Predictions of a model fitted to DFT for real and hypothetical materials (not calculations).

Within ML-DFT-r2SCAN, In₃Au₂CuLa₂Ca in Amm2, No. 38 is found to have a Pugh's ductility index (B/G) of 2.43.
Within ML-DFT-r2SCAN, YZn₂Si₂Sn₂ in R-3m, No. 166 is found to have a Pugh's ductility index (B/G) of 2.53.
Ga₂Pd₂Ge in P-3m1, No. 164 was studied in ML-DFT-r2SCAN, where its Pugh's ductility index (B/G) equals 3.94.
Within ML-r²SCAN+U, V₄Ga₃NiO₁₆ in P-1, No. 2 is found to have a Pugh's ductility index (B/G) of 1.93.